Q: What does ML-r2SCAN+rVV10 give for amorphous Ta₁₈C₈₂ (mass density 3.347 g cm⁻³) (remark: a learned potential made the glass; the potential biases the coordination)?
A: The mean coordination number (MCN) is 4.3.